Every entry in this file is a machine-learned estimate of what the listed functional would return, not a calculated or measured result. Some random noise has been added.

For the total vacancy-dopant binding energy for a vacant site bordered by three N and one In in substitutional positions in elemental silicon (remark: all defects neutral), the estimated HSE06 hybrid DFT value is 8.06 eV.
For Cu on Ge's site next to interstitial H in diamond-cubic Ge (Fd-3m), estimated HSE06 hybrid DFT gives the binding energy E<sub>b</sub> (neutral defects, positive if bound) as 1.29 eV.
We report the estimated HSE06 hybrid DFT association energy (positive means attraction) for neutral defects for a pair made of iron at a substitutional site and interstitial molybdenum in α-germanium as 2.62 eV.
The E_bind (neutral pair from neutral constituents, energy cost of separating the pair) for Ni on Ge's site next to interstitial Ti in diamond-cubic Ge (Fd-3m), according to estimated HSE06 hybrid DFT, is 2.5 eV.
With exchange and correlation described by estimated HSE06 hybrid DFT, the stepwise interstitial binding energy for diamond cubic Si (Fd-3m) containing the N_i defect attached to a vacancy with two Ga on neighbouring lattice sites (remark: all defects neutral) is 4.7 eV.
The binding energy Eb (neutral defects, isolated defects minus complex) obtained with estimated HSE06 hybrid DFT for Ga on Ge's site next to interstitial Mn in diamond-cubic Ge (Fd-3m) is 1.4 eV.
Question: For a complex of a C atom occupying a Ge lattice site and the Hf interstitial (C_{Ge}–Hfᵢ) in zinc blende SiGe (compositionally ordered alloy), what is the binding energy (positive if they attract) (between neutral defects) in estimated HSE06 hybrid DFT? Answer: about 0.7 eV.
Estimated HSE06 hybrid DFT | one hydrogen atom in an interstitial position held at a vacancy with four Mg on neighbouring lattice sites in diamond cubic Si | interstitial detachment energy (cost of moving the added interstitial far from the cluster, all species neutral) | 3.3 eV
Within estimated HSE06 hybrid DFT, the binding energy (energy cost of separating the pair) for neutral pair from neutral constituents for a tantalum–sodium defect pair (Ta(Si)–Na(i)) in diamond cubic silicon comes to 1.7 eV.
Within estimated HSE06 hybrid DFT, the total cluster binding energy for a vacancy decorated with one Ga and one Sb on adjacent substitutional sites in Ge (remark: all defects neutral) comes to 2.5 eV.
For a chromium–zinc defect pair (Cr_Si–Zn_Si) in zinc-blende GeSi (ordered alloy phase), the binding energy (positive if they attract) (between neutral defects) expected from estimated HSE06 hybrid DFT is about 0.5 eV.
Q: What is the estimated HSE06 hybrid DFT E$_b$ (energy released on pairing) for neutral defects for substitutional Li paired with substitutional Nb in Ge? A: 2.4 eV.
